Neural-network predictions for known or invented materials (not first-principles results).

formula & symmetry & theory & Abbe number \\
\hline
BeNa$_6$Br$_6$I$_2$ & #225 & ML-r2SCAN+rVV10 shifted to the HSE06 gap & 32.1 \\
BaSnP$_2$O$_8$ & #147 & ML-r2SCAN shifted to the HSE06 gap & 67 \\
C$_5$H$_{11}$N$_2$O$_5$P & #2 & ML-r2SCAN+rVV10 shifted to the HSE06 gap & 31.5 \\
Mn$_3$NiNa$_2$O$_8$ & #212 & ML-r2SCAN+U shifted to the HSE06 gap & 14.4 \\
CsAsSe$_2$O$_8$ & #2 & ML-r2SCAN+U shifted to the HSE06 gap & 35.4 \\
Sc$_2$FeZrO$_6$ & #146 & ML-r2SCAN+U shifted to the HSE06 gap & 28.4 \\
Ac$_8$H$_{16}$F$_2$Si$_2$Se & #15 & ML-r2SCAN+rVV10 shifted to the HSE06 gap & 8.1 \\
Mg2VBr6 & P-31m & ML-r2SCAN+U+rVV10 shifted to the HSE06 gap & 40.3 \\
Zn$_3$Ac$_3$Li$_3$Si$_2$O$_{13}$ & #2 & ML-r2SCAN shifted to the HSE06 gap & 51.7 \\
Rb3BeCl5 & I4/mcm & ML-r2SCAN+rVV10 shifted to the HSE06 gap & 56.1 \\
Li$_3$AtBr$_2$ & #9 & ML-r2SCAN+rVV10 shifted to the HSE06 gap & 28.4 \\
NiVMn$_2$PO$_8$ & #12 & ML-r2SCAN+U shifted to the HSE06 gap & 13.4 \\
H$_{27}$C$_{22}$S$_2$N$_4$O$_3$ & #2 & ML-r2SCAN+rVV10 shifted to the HSE06 gap & 11.2 \\
Ag3InBr6 & Pba2 & ML-r2SCAN shifted to the HSE06 gap & 15.9 \\
NaKH$_2$O$_2$ & #1 & ML-r2SCAN+rVV10 shifted to the HSE06 gap & 54.9 \\
MgCs$_2$At$_4$ & #139 & ML-r2SCAN+rVV10 shifted to the HSE06 gap & 13.8 \\
Ce$_3$O$_4$Cl & #63 & ML-r2SCAN+U shifted to the HSE06 gap & 30.5 \\
P$_{28}$H$_{24}$CoS$_6$O$_8$ & #2 & ML-r2SCAN+rVV10 shifted to the HSE06 gap & 19.1 \\
Rb$_7$YLu$_6$O$_{34}$As$_8$ & #2 & ML-r2SCAN+U shifted to the HSE06 gap & 53.3 \\
CrCdF$_6$ & #148 & ML-r2SCAN+U shifted to the HSE06 gap & 26.8 \\
Y$_4$Li$_6$Ge$_5$Te$_3$O$_{28}$ & #146 & ML-r2SCAN with independent particles and HSE06's gap & 47.2 \\
V$_2$Na$_3$Cs$_3$Cl$_2$O$_{16}$ & #164 & ML-r2SCAN shifted to the HSE06 gap & 31.0 \\
Tl$_2$NaKBr$_4$ & #10 & ML-r2SCAN+rVV10 shifted to the HSE06 gap & 19.3 \\
LiNaS$_4$Cl$_2$O$_{16}$ & #2 & ML-r2SCAN shifted to the HSE06 gap & 57.5 \\